amorphous Si72Hf16Mg12 oxide / ML-DFT (r2SCAN) (remark: a learned potential made the glass) / dielectric constant κ (static): 5.94
amorphous Ga66Mg34 oxynitride with 43% N / ML-DFT (r2SCAN) (remark: a learned potential made the glass) / dielectric constant κ (static): 11.8
As₄₅Sb₁₄Se₄₁ glass / ML-DFT (r2SCAN) (remark: a learned potential made the glass) / dielectric constant κ (static): 16.4
Zn₀.₉₂Si₀.₀₈O₁.₀₈ glass / ML-DFT (r2SCAN) (remark: a learned potential made the glass) / dielectric constant κ (static): 11.4
Ta₀.₆₁Bi₀.₃₂Ti₀.₀₇O₂.₁₄₅ glass / ML-DFT (r2SCAN) (remark: a learned potential made the glass) / dielectric constant κ (static): 23.6
amorphous Si48Ge24Te15Se13 / ML-DFT (r2SCAN) (remark: a learned potential made the glass) / dielectric constant κ (static): 15.4
amorphous Si69La31 oxide / ML-DFT (r2SCAN) (remark: a learned potential made the glass) / dielectric constant κ (static): 9.5
Ta₀.₇B₀.₃O₂.₂ glass / ML-DFT (r2SCAN) (remark: a learned potential made the glass) / dielectric constant κ (static): 14.0
amorphous Co52Ba48 oxide / ML-DFT (r2SCAN) (remark: a learned potential made the glass) / dielectric constant κ (static): 13.9
amorphous Mn62Mg38 oxide / ML-DFT (r2SCAN) (remark: a learned potential made the glass) / dielectric constant κ (static): 12.0
B₀.₆₅Zr₀.₂Ga₀.₁₅O₁.₆ glass / ML-DFT (r2SCAN) (remark: a learned potential made the glass) / dielectric constant κ (static): 7.6
Hf₀.₇₇Ta₀.₁₆Zr₀.₀₇O₂.₀₈ glass / ML-DFT (r2SCAN) (remark: a learned potential made the glass) / dielectric constant κ (static): 19.7
amorphous In41Ga22Sn22Zn15 oxide / ML-DFT (r2SCAN) (remark: a learned potential made the glass) / dielectric constant κ (static): 14.7
amorphous Si64Cr30Y6 oxynitride with 54% N / ML-DFT (r2SCAN) (remark: a learned potential made the glass) / dielectric constant κ (static): 10.5
Hf₀.₅₄Si₀.₃₄Zn₀.₁₂O₁.₈₈ glass / ML-DFT (r2SCAN) (remark: a learned potential made the glass) / dielectric constant κ (static): 11.9
amorphous Nb64Zr36 oxynitride with 11% N / ML-DFT (r2SCAN) (remark: a learned potential made the glass) / dielectric constant κ (static): 25.8
As₁₃S₃₇Sb₂₃Se₂₇ glass / ML-DFT (r2SCAN) (remark: a learned potential made the glass) / dielectric constant κ (static): 16.9
Ta₀.₈₅Si₀.₁₅O₂.₄₂₅ glass / ML-DFT (r2SCAN) (remark: a learned potential made the glass) / dielectric constant κ (static): 15.4
Sr₀.₅₁Si₀.₄₃Ge₀.₀₆O₁.₄₉ glass / ML-DFT (r2SCAN) (remark: a learned potential made the glass) / dielectric constant κ (static): 9.5
Nb₀.₉₃Ti₀.₀₇O₂.₄₆₅ glass / ML-DFT (r2SCAN) (remark: a learned potential made the glass) / dielectric constant κ (static): 25.0
Sb₁₂Se₁₈Te₂₈Y₄₂ glass / ML-DFT (r2SCAN) (remark: a learned potential made the glass) / dielectric constant κ (static): 21.5
Si₀.₆₉Ca₀.₂₁Ta₀.₁O₁.₈₄ glass / ML-DFT (r2SCAN) (remark: a learned potential made the glass) / dielectric constant κ (static): 6.59
Hf₀.₉₇Lu₀.₀₃O₁.₉₈₅ glass / ML-DFT (r2SCAN) (remark: a learned potential made the glass) / dielectric constant κ (static): 19.1
Ta₀.₆₆Ti₀.₃₄O₂.₃₃ glass / ML-DFT (r2SCAN) (remark: a learned potential made the glass) / dielectric constant κ (static): 22.0